Rough figures, taken from calculations and perturbed at random

We ran approximate HSE06 on a complex of N occupying one O site and Y on the Hf sublattice at nearest-neighbour separation in monoclinic HfO2 (remark: the host may rearrange around N_O–Y_Hf(+5); N_O–Y_Hf(+5) may not be converged; N_O(+5) may not be converged) and found that its association energy for N_O(+5) + Y_Hf(0) → N_O–Y_Hf(+5) is 1.3 eV.